crystal	space group	functional	estimated band gap [eV]
Al2Cu3BiPd2	P3	ML-DFT (r2SCAN)	0.00
tetragonal Na2CdOsN4	#121	ML-r²SCANh	1.97